Estimated by a model fitted to DFT

Within ML-predicted r2SCAN+rVV10, the I4/mmm Pt<sub>2</sub>Si(112)/I4/mcm TiSb<sub>2</sub>(101) interface is found to have an interface separation energy of 2.1 J/m^2.

the P4/mmm FePd(101)/Fm-3m Au(111) interface was studied in ML-predicted r2SCAN+rVV10, where its interface separation energy equals 2.8 J/m^2.

the Fm-3m Ag(100)/Cmcm BaZnOS(010) interface was studied in ML-predicted r2SCAN+rVV10 (remark: this method failed a lab check: work of separation), where its interface separation energy equals 0.7 J/m^2.

the La(111)–CaMoO<sub>4</sub>(112) interface was studied in ML-predicted r2SCAN+rVV10 (remark: this method failed a lab check: a work of adhesion's change between two substrates), where its work of interfacial separation per unit area equals 1.7 J/m^2.

the Pd(111)–NbO(110) interface was studied in ML-predicted r2SCAN+rVV10 (remark: this method has passed no lab check, and failed one on pairs that react), where its work of interfacial separation per unit area equals 3.6 J/m^2.

Mg(0001) on HfC(001) (rock salt structure) was studied in ML-predicted r2SCAN+rVV10 (remark: this method has passed no lab check, and failed one on pairs that react), where its work of interfacial separation per unit area equals 1.5 J/m^2.

Within ML-predicted r2SCAN+rVV10, the I4/m Nb<sub>4</sub>N<sub>5</sub>(100)/P6<sub>3</sub>/mmc Mg(10-10) interface is found to have an interface separation energy of 1.9 J/m^2.

Pm-3n Mo3Ge(100) on P63/m Nb3Se4(10-10) was studied in ML-predicted r2SCAN+rVV10, where its interface separation energy equals 2.3 J/m^2.

the R-3m Bi<sub>2</sub>Se<sub>3</sub>(0001)/Cmcm Gd<sub>3</sub>NbO<sub>7</sub>(100) interface was studied in ML-predicted r2SCAN+rVV10, where its interface separation energy equals 0.7 J/m^2.

the I-42m V<sub>3</sub>S(110)/F-43m AgI(110) interface was studied in ML-predicted r2SCAN+rVV10 (remark: this method failed a lab check: work of separation), where its interface separation energy equals 1.1 J/m^2.

the I4<sub>1</sub>/amd Sn(100)/P4<sub>2</sub>/ncm AuI(001) interface was studied in ML-predicted r2SCAN+rVV10 (remark: this method failed a lab check: work of separation), where its interface separation energy equals 0.3 J/m^2.

the C2/m Nb<sub>2</sub>Se(001)/P6/mmm SrPd<sub>5</sub>(10-10) interface was studied in ML-predicted r2SCAN+rVV10, where its interface separation energy equals 2.3 J/m^2.

Within ML-predicted r2SCAN+rVV10, the Ca(111)–YF<sub>3</sub>(001) interface (remark: this method failed a lab check: a work of adhesion's change between two substrates) is found to have a work of interfacial separation per unit area of 1 J/m^2.

Within ML-predicted r2SCAN+rVV10, the P-62m TaN(10-11)/Pbcn Rh<sub>2</sub>O<sub>3</sub>(100) interface (remark: this method failed a lab check: work of separation) is found to have an interface separation energy of 3.7 J/m^2.

Within ML-predicted r2SCAN+rVV10, the P-6m2 MoP(10-10)/Pm-3n W(100) interface is found to have an interface separation energy of 4.8 J/m^2.

I-42d CuGaSe2(110) on Fm-3m K2Te(110) was studied in ML-predicted r2SCAN+rVV10, where its interface separation energy equals 0.6 J/m^2.